Hf3SbN [Cmcm], (131) surface / ML-r2SCAN / vacuum work function: 3.75 eV
(0 0 1) Y7Ge surface [No. 14] / ML-r2SCAN / vacuum work function: 3.11 eV
(0 1 2) MgIn surface [No. 51] / ML-r2SCAN / vacuum work function: 3.86 eV
Cs2Au3Br [P-3m1], (11-21) surface / ML-r2SCAN+rVV10 / vacuum work function: 2.88 eV
(2 1 1) AcMnO3 surface [No. 221] / ML-r2SCAN / vacuum work function: 3.91 eV
(1 1 1) Sc5FeAs4 surface [No. 63] / ML-r2SCAN / vacuum work function: 3.72 eV
(2 0 1) Pd5SnTe surface [No. 123] / ML-r2SCAN / vacuum work function: 4.61 eV
Y4Hf5HgPb3C6 [I-4m2], (001) surface / ML-r2SCAN / vacuum work function: 4.63 eV